Surrogate-model predictions

polar orthorhombic HfO2 (space group Pca21), W on Hf's site next to interstitial Co; ML-estimated HSE06; binding energy associated with W_Hf(+1) + Co_i(+1) → W_Hf–Co_i(+2) 0.29 eV
rhombohedral LaAlO3, substitutional In on the La site and Ni at a site normally held by Al on neighbouring sites; estimated HSE06; pair binding energy at total charge +3 0.14 eV